Machine-learning estimates, not calculations

Cu3Au (111) on top of BiOCl (001) by ML-r2SCAN+rVV10 (remark: this method failed a lab check: a work of adhesion's change between two substrates) -> reversible work per unit area to separate the interface into two free surfaces 0.51 J m⁻²
Fm-3m Au(111) on Pm-3n W(100) by ML-r2SCAN+rVV10 -> work per unit area to separate the interface into two free surfaces 3.96 J m⁻²
P6_3/mmc Ru (0001) covered by P-3m1 SiTe2 (01-11) by ML-r2SCAN+rVV10 -> work per unit area to separate the interface into two free surfaces 2.78 J m⁻²
Cmcm Ta3N5 (001) covered by P6_3/mmc Mo2GaC (0001) by ML-r2SCAN+rVV10 (remark: this method failed a lab check: work of separation) -> work per unit area to separate the interface into two free surfaces 3.72 J m⁻²
Sn(100) on ZrO2(101) (tetragonal zirconia structure) by ML-r2SCAN+rVV10 (remark: this method failed a lab check: a work of adhesion's change between two substrates) -> reversible work per unit area to separate the interface into two free surfaces 0.49 J m⁻²
P-3m1 SrMg2Bi2 (0001) covered by F-43m BeTe (111)B by ML-r2SCAN+rVV10 -> work per unit area to separate the interface into two free surfaces 0.84 J m⁻²
R3m MoS2 (0001) covered by P-3m1 CaMg2N2 (0001) by ML-r2SCAN+rVV10 -> work per unit area to separate the interface into two free surfaces 0.5 J m⁻²
I4/mmm Cs2HgO2 (001) covered by I4/mmm Sr4As2O (001) by ML-r2SCAN+rVV10 -> work per unit area to separate the interface into two free surfaces 0.5 J m⁻²
Pm-3m LuPd(100) on I4/m Ti5Se4(110) by ML-r2SCAN+rVV10 -> work per unit area to separate the interface into two free surfaces 2.07 J m⁻²
Pm-3m CsBr (110) covered by Pnma MgB4 (101) by ML-r2SCAN+rVV10 -> work per unit area to separate the interface into two free surfaces 0.59 J m⁻²
Pm-3m TbMg (111) covered by Fddd TiSi2 (111) by ML-r2SCAN+rVV10 -> work per unit area to separate the interface into two free surfaces 2.67 J m⁻²
Fm-3m Cs2ZrCl6 (110) covered by Cmcm LaRh (010) by ML-r2SCAN+rVV10 (remark: this method failed a lab check: work of separation) -> work per unit area to separate the interface into two free surfaces 0.38 J m⁻²
R3m KBrO3 (11-20) covered by Pnma Ir2Si (001) by ML-r2SCAN+rVV10 (remark: this method failed a lab check: work of separation) -> work per unit area to separate the interface into two free surfaces 1.36 J m⁻²
Fm-3m Li2Te (111) covered by Pm-3m CoAl (110) by ML-r2SCAN+rVV10 (remark: this method failed a lab check: work of separation) -> work per unit area to separate the interface into two free surfaces 0.8 J m⁻²
I4/mmm Ba2SnO4 (001) covered by P4/mmm MnPd (001) by ML-r2SCAN+rVV10 (remark: this method failed a lab check: work of separation) -> work per unit area to separate the interface into two free surfaces 1.19 J m⁻²
P6_3/mmc InGaO3 (0001) covered by Pnma NiSi (111) by ML-r2SCAN+rVV10 (remark: this method failed a lab check: work of separation) -> work per unit area to separate the interface into two free surfaces 2.05 J m⁻²